Please note that all values here are machine-learned estimates of the indicated method's results, not actual calculations or measurements. Some random noise has been added.

Estimated complex binding energy (sum of the two neutral formation energies minus that of the neutral pair) for monolayer MoS2 with Li on the Mo sublattice sitting right next to the Bi_S substitutional defect (ML-estimated HSE06): 1.9 eV.
Question: For substitutional Pd on the B site as a nearest neighbour of Bi at a site normally held by B in BN (F-43m), what is the pair dissociation energy (energy needed to split the neutral pair into isolated neutral defects) in ML-estimated HSE06? Answer: 1.3 eV.
Applied to the first-neighbour pair formed by Bi on the Zr sublattice and the Zr vacancy in zircon, ZrSiO4, ML-estimated HSE06 gives the neutral-pair binding energy (positive when the pair is more stable than its separate neutral parts) as 4.2 eV.
The pair binding energy obtained with ML-estimated HSE06 for the first-neighbour pair formed by one Sb atom in place of a host Se atom and F substituting for Se in monolayer WSe2 (remark: all defects neutral) is about 1.7 eV.
Modelling rutile SnO2 with an interstitial Cu atom sitting right next to an extra Au atom between lattice sites with ML-estimated HSE06, one finds that the association energy (energy released on pairing, with all species neutral) is about 1.35 eV.
We report the ML-estimated HSE06 binding energy (neutral pair relative to its separate neutral parts, positive if bound) for the first-neighbour pair formed by Br on the O sublattice and O at an interstitial site in polar orthorhombic HfO2 as 2.2 eV.
In the case of one Mn atom in an interstitial position and the vanadium-on-Zn substitution on neighbouring sites in ZnO (P63mc), the neutral binding energy (referenced to the two isolated neutral defects, positive if pairing is favoured) from ML-estimated HSE06 is about 2.22 eV.
Evaluating the complex binding energy (sum of the two neutral formation energies minus that of the neutral pair) for monolayer MoSe2 with H on the Se sublattice sitting right next to a single F adatom with ML-estimated HSE06 gives 2.2 eV.
Here the association energy (energy released on pairing, with all species neutral) for a complex of the Bi-on-O substitution and an extra Ti atom between lattice sites at nearest-neighbour separation in CeO2 is given by ML-estimated HSE06 as 2.1 eV.
Using ML-estimated HSE06, we find that the pairwise binding energy for the nearest-neighbour pair of one Cl atom adsorbed on the sheet and Ge at a site normally held by W in monolayer WS2 (remark: all defects neutral) is 1.36 eV.
With the ML-estimated HSE06 functional, the association energy (energy released on pairing, with all species neutral) for the first-neighbour pair formed by Ag occupying one Be site and a vacancy left by a missing Be atom in BeO works out to 2.6 eV.
With the ML-estimated HSE06 functional, the defect-pair binding energy (all species neutral, positive for attraction) for the first-neighbour pair formed by Zn at an interstitial site and an extra Zn atom between lattice sites in zinc-blende BAs works out to about 0.91 eV.
Evaluating the defect binding energy (pair and separate parts all uncharged, positive means bound) for Cl at a site normally held by O and a single O interstitial on neighbouring sites in TiO2 (P42/mnm) with ML-estimated HSE06 gives 1.52 eV.
